Approximate values: calculated results with some random noise added.

The charge-state transition level (2-/3-) referenced to the VBM obtained with approximate r2SCAN for Cu(Ga)–Mg(Ga) in zinc-blende gallium(III) arsenide (F-43m) is about 0.7 eV.
Next is F(i)–H(i) in hexagonal gallium(III) nitride (remark: F_i–H_i can rearrange into a lower defect), where approximate r2SCAN puts the charge-state transition level (+/0) referenced to the VBM at -0.30 eV.
The approximate r2SCAN functional places the charge-state transition level (0/-) referenced to the VBM for N(O)–Si(Ge) in α-quartz germanium oxide (P3121) at 3.11 eV.
In the case of C(O)–Ta(Zr) in monoclinic zirconium oxide (remark: at or just beyond a band edge in HSE06), the charge-state transition level (-/2-) referenced to the VBM from approximate r2SCAN is about 4.01 eV.
For C(O)–Mg(Si) in quartz (silicon dioxide) (P3221), the charge-state transition level (0/-) referenced to the VBM at the approximate HSE06 level of theory is 5.29 eV.
Approximate PBE0 predicts the charge-state transition level (3-/5-) referenced to the VBM for v(Hf)–H(i) in hafnium dioxide (Pca21) (remark: v_Hf–H_i(-5) may not be converged) to be about 5.52 eV.
Note on Ti(Zr)–O(i) in monoclinic zirconium oxide (P21/c) (remark: the host may rearrange around Ti_Zr–O_i(-3)): charge-state transition level (2-/3-) referenced to the VBM with approximate r2SCAN is 3.61 eV.
The short answer is that the approximate r2SCAN charge-state transition level (3+/+) referenced to the VBM for Ge on Ga's site next to a vacancy of O in β-Ga2O3 (C2/m) (remark: Ge_Ga–v_O(+3) has rearranged away from the named sites) is about 1.41 eV.
For the charge-state transition level (0/-) referenced to the VBM of C(O)–La(Al) in sapphire (aluminium oxide), approximate HSE06 yields about 4.4 eV.
